None of the values below was calculated or measured; each is a machine-learned estimate of what the named method would yield. Some random noise has been added.

The ML-predicted HSE06 neutral-state binding energy for F occupying one Ge site next to the Ta interstitial in SiGe, ordered as zinc blende (the real alloy is random) is 2.8 eV.
The binding energy (energy released when two neutral defects form a neutral pair) for an extra Hf atom between lattice sites immediately neighbouring an interstitial Ru atom in Ge, according to ML-predicted HSE06, is 1.6 eV.
Applied to a complex of one vacancy and one Bi and three Sb on adjoining lattice sites in silicon, ML-predicted HSE06 gives the total binding energy (fully separated minus clustered, neutral charge states throughout) as 6.4 eV.
Our ML-predicted HSE06 estimate of the complex binding energy (sum of the two neutral formation energies minus that of the neutral pair) for SiGe, ordered as zinc blende (the real alloy is random) containing As substituting for Si and the C_i defect as nearest neighbours is about 0.7 eV.
The ML-predicted HSE06 value of the binding energy (drop in energy from two distant neutral defects to one neutral pair) for the Pd_i defect paired with the Ag-on-Ge substitution at nearest-neighbour distance in SiGe, ordered as zinc blende (the real alloy is random) is about 1.68 eV.
The ML-predicted HSE06 attachment energy (one extra neutral interstitial joining a neutral cluster, positive if bound) for a single Ru interstitial held at a dopant-vacancy complex of composition S2V in silicon is about 2.2 eV.
With the ML-predicted HSE06 functional, the binding energy (energy released when two neutral defects form a neutral pair) for SiGe, ordered as zinc blende (the real alloy is random) containing Ga substituting for Si and Y at a site normally held by Si as nearest neighbours works out to 0.7 eV.
The ML-predicted HSE06 functional places the sequential binding energy (energy with which the preformed neutral cluster holds one further neutral interstitial) for a monovacancy with two Al substituted in its first shell in Si with the Mn_i defect attached at 2.9 eV.
Modelling a vacancy whose nearest neighbours include four B in Ge (Fd-3m) (remark: all defects neutral) with ML-predicted HSE06, one finds that the overall binding energy is 0.40 eV.
In this work, the sequential binding energy (energy with which the preformed neutral cluster holds one further neutral interstitial) for the defect in germanium made by adding one Ta atom in an interstitial position to a vacant site bordered by four Zn in substitutional positions at the ML-predicted HSE06 level is 2.7 eV.
The ML-predicted HSE06 complex binding energy (sum of the two neutral formation energies minus that of the neutral pair) for Bi on the Ge sublattice as a nearest neighbour of the F_i defect in germanium is about 1.2 eV.
We consider a single Br atom replacing Si as a nearest neighbour of a single Ba atom replacing Ge in SiGe, ordered as zinc blende (the real alloy is random), for which the ML-predicted HSE06 neutral complex binding energy is 3.5 eV.
Using ML-predicted HSE06, we find that the trap binding energy (last interstitial only, all species neutral, positive if trapped) for the Pd interstitial added to a vacancy whose nearest neighbours include three N in silicon is 1.65 eV.
